Machine-learning estimates, not calculations

We ran estimated r²SCAN on cobalt hopping between interstitial positions in rhombohedral LaAlO3 (q=+2) and found that its migration barrier is 2.41 eV.

We ran estimated r²SCAN on palladium hopping between interstitial positions in wurtzite GaN (q=+1) and found that its migration barrier is 0.66 eV.

When iron hopping between interstitial positions in α-quartz SiO2 (q=0) is calculated with estimated HSE06, the migration barrier is 0.24 eV.

We ran ML-predicted r²SCAN on antimony hopping between interstitial positions in zircon-type ZrSiO4 (q=+1) and found that its migration barrier is 0.5 eV.

We ran estimated r²SCAN on nitrogen hopping between interstitial positions in rutile GeO2 (q=-3) and found that its migration barrier is 1.62 eV.

We ran ML-r²SCAN on silver hopping between interstitial positions in polar orthorhombic HfO2 (q=+2) and found that its migration barrier is 1.66 eV.

When Ti migration by the interstitial mechanism in WSe2 in P63/mmc (bulk 2H, charge 0) is calculated with surrogate HSE06, the migration barrier is 1.55 eV.

We ran ML-r²SCAN on oxygen hopping between interstitial positions in 3C-SiC (q=-2) and found that its migration barrier is 2.78 eV.

We ran ML-predicted r²SCAN on hafnium hopping between interstitial positions in tetragonal ZrO2 (q=+4) and found that its migration barrier is 2.7 eV.

We ran ML-estimated r²SCAN on cobalt hopping between interstitial positions in bixbyite Sc2O3 (q=+1) and found that its migration barrier is 1.37 eV.

We ran estimated HSE06 on tin hopping between interstitial positions in θ-Al2O3 (q=+2) and found that its migration barrier is 1.25 eV.

We ran ML-r²SCAN on N migration by the interstitial mechanism in BAs in F-43m (zinc-blende, charge 0) and found that its migration barrier is 1.52 eV.